Machine-learning estimates, not calculations

Formula, Functional, Remark, Work of separation [J/m²]
cubic Laves phase LuIr2(111) on an orthorhombic Ag3Sn(100) substrate, ML-estimated r²SCAN+rVV10, -, 2.8
Fm-3m Rh(100) on Im-3m Nb(110), ML-estimated r²SCAN+rVV10, -, 6.2
tetragonal AuI(001) on a rhombohedral CuGaO2(01-12) substrate, ML-estimated r²SCAN+rVV10, -, 0.3
Pm-3n W(100) on Fm-3m NdTe(100), ML-estimated r²SCAN+rVV10, -, 2.3
hcp Er(10-10) on a D8m W5Si3(101) substrate, ML-estimated r²SCAN+rVV10, -, 3.7
cubic HfW2(111) on a ζ-Fe2N-type W2C(010) substrate, ML-estimated r²SCAN+rVV10, -, 5.8
trigonal SiTe2(0001) on a cubic TiIr3(100) substrate, ML-estimated r²SCAN+rVV10, -, 3.1
trigonal CaI2(0001) on a rhombohedral FeBO3(0001) substrate, ML-estimated r²SCAN+rVV10, -, 0.3
hexagonal Ti2InN(10-10) on a tetragonal NbRu(110) substrate, ML-estimated r²SCAN+rVV10, -, 2.6
Rh(111) on Mo2C(101) (ζ-Fe2N structure), ML-estimated r²SCAN+rVV10, "this method has passed no lab check, and failed one on pairs that react", 4.5
P-421c Pd4S(110) on Fm-3m NiO(100), ML-estimated r²SCAN+rVV10, this method failed a lab check: work of separation, 1.7
Fm-3m Ir(110) on Fm-3m Ca(100), ML-estimated r²SCAN+rVV10, -, 3.6
Co(0001)/anti-CdI2-type Nb2C(01−12), ML-estimated r²SCAN+rVV10, "this method has passed no lab check, and failed one on pairs that react", 3.6
orthorhombic Ag2GeS3(010) on an orthorhombic BaAu2P4(011) substrate, ML-estimated r²SCAN+rVV10, -, 1
tetragonal SnO(001) on a tetragonal SrWO4(001) substrate, ML-estimated r²SCAN+rVV10, -, 0.4
cubic Cu3TaS4(110) on a tetragonal Si3Ge(112) [diamond structure (110)] substrate, ML-estimated r²SCAN+rVV10, -, 1.2
tetragonal Hf3Te2(001) on a C11b TaNi2(001) substrate, ML-estimated r²SCAN+rVV10, -, 1.4
t-HfO2(101) on a cubic PbS(110) substrate, ML-estimated r²SCAN+rVV10, -, 0.6
Fm-3m HfN(100) on P-3m1 MgCl2(0001), ML-estimated r²SCAN+rVV10, this method failed a lab check: work of separation, 0.6
CuAu-I-type MnPt(001) on a tetragonal ZrAl3(101) substrate, ML-estimated r²SCAN+rVV10, -, 3.4
Ce(001)/rock salt-type TiN(001), ML-estimated r²SCAN+rVV10, "this method has passed no lab check, and failed one on pairs that react", 2.2
Pbcn V2C(110) on Fm-3m Ni(100), ML-estimated r²SCAN+rVV10, -, 4.9
hexagonal Nb2AlC(0001) on a cubic ThO2(110) substrate, ML-estimated r²SCAN+rVV10, this method failed a lab check: work of separation, 1.7
Cmcm SnSe(010) on Cmcm KCuO2(010), ML-estimated r²SCAN+rVV10, -, 0.2
Ta(110)/TiSi2(001) (C49 type), ML-estimated r²SCAN+rVV10, "this method has passed no lab check, and failed one on pairs that react", 4.5
D0a Cu3Al(001) on a cubic C(111) substrate, ML-estimated r²SCAN+rVV10, this method failed a lab check: work of separation, 4.4
Pnma Ru4Si3(001) on Cmce KO(110), ML-estimated r²SCAN+rVV10, this method failed a lab check: work of separation, 2.1
cubic Ca(111) on a tetragonal Sr2TiO4(001) substrate, ML-estimated r²SCAN+rVV10, this method failed a lab check: work of separation, 0.9
Mn5Si3-type Ti5Si3(0001) on a cubic Ir(111) substrate, ML-estimated r²SCAN+rVV10, -, 5.2
Pmmn CuTe(001) on P63/mmc PtSb(10-11), ML-estimated r²SCAN+rVV10, -, 0.9
hexagonal La(0001) on a cubic ZnS(100) substrate, ML-estimated r²SCAN+rVV10, this method failed a lab check: work of separation, 2.3
TaN(11-20) (P-62m) on a cubic TaIr3(110) substrate, ML-estimated r²SCAN+rVV10, -, 3.4